Note: every value here is a machine-learned estimate of the named method's result; none was calculated or measured. Some random noise has been added.

If ML-HSE06 is used for interstitial Zr added to a vacancy with one B on neighbouring lattice sites in germanium, the resulting trapping energy (energy released when the neutral cluster binds one more neutral interstitial) is 3.94 eV.
Entry for the nearest-neighbour pair of Sb occupying one W site and C occupying one S site in monolayer WS2: ML-HSE06 pair dissociation energy (energy needed to split the neutral pair into isolated neutral defects) = 1.17 eV.
The short answer is that the ML-r2SCAN+rVV10 impurity-modified work of separation for IrO2(100) (rutile structure) covered first with 1.1e15 atoms/cm² of N and then with Pt(001) (remark: this method has passed no lab check, and failed one on pairs that react) is 0.6 J/m².
When a complex of interstitial Co and an extra vanadium atom between lattice sites at nearest-neighbour separation in bulk 2H-WS2 is treated with ML-HSE06, the defect-pair binding energy (all species neutral, positive for attraction) is 1.3 eV.
For the defect binding energy (pair and separate parts all uncharged, positive means bound) of a substitutional Ru atom next to one Ge atom in place of a host Si atom in Si, ML-HSE06 yields about 0.1 eV.
Q: What is the ML-r2SCAN relaxed work of separation (impurity left on the energetically preferred surface) for Al3Sc(111) in contact with MgF2(110) (rutile structure) across an interface containing F at 0.19 monolayer coverage (remark: not checked against measurements)? A: about 0.45 J/m2.
Entry for the first-neighbour pair formed by Nb at a site normally held by Sr and a vacant Ti site in SrTiO3 (I4/mcm) (remark: all defects neutral): ML-HSE06 pair binding energy = 7.1 eV.
Result for a single P atom replacing O directly beside the P_O substitutional defect in In2O3, ML-HSE06 level, binding energy (energy released when two neutral defects form a neutral pair): 0.1 eV.
